These calculated values have been blurred a little, so none is exact

1. monoclinic HfO$_2$, Hf-vacancy-assisted migration of Hf-site W, doubly negative: approximate HSE06 (remark: The r2SCAN search in the smaller supercell gave a path whose top lies 0.2 eV above this path's highest saddle in that same cell) energy barrier for migration along [0 0 1] 3.08 eV
2. Ga2O3 in C2/m, F migration by the interstitial mechanism, β-phase, charge -1: approximate r²SCAN energy barrier for migration along [0 1 0] 0.45 eV
3. rhombohedral YOF, Br$_\text{i}$ migration, singly negative: approximate HSE06 (remark: In r2SCAN a form with the displaced host atom further from the guest, or the host further rearranged, lies up to 0.3 eV below the lowest compact form) migration energy in the (0 0 1) plane 1.25 eV
4. BeO in P63mc, Pd migration by the interstitial mechanism, wurtzite, charge +2: approximate r²SCAN migration barrier in all three dimensions 0.94 eV
5. InGaZnO4 in P2/m, Na migration by the interstitial mechanism, ordered crystalline, charge +1: approximate r²SCAN energy barrier for migration along [0 1 0] 0.65 eV
6. zinc-blende GaAs, Fe$_\text{i}$ migration, singly positive, unpaired electrons: 3: approximate r²SCAN (remark: The search reached its limit of time before it had tried every likely hop, so a lower path is likelier than usual) migration barrier in all three dimensions 0.31 eV
7. bixbyite Sc$_2$O$_3$, Sc-vacancy-assisted migration of Sc-site Be, net charge -4: approximate HSE06 (remark: The guest and the vacancy have formal charges of one sign, so they may repel, and be kept together only by the definition) migration barrier in all three dimensions 2.13 eV
8. ordered zinc-blende In$_{0.5}$Ga$_{0.5}$As, Sn$_\text{i}$ migration, doubly positive: approximate HSE06 (remark: In r2SCAN a form with the displaced host atom further from the guest, or the host further rearranged, lies up to 0.1 eV below the lowest compact form) migration energy in the (0 0 1) plane 1.06 eV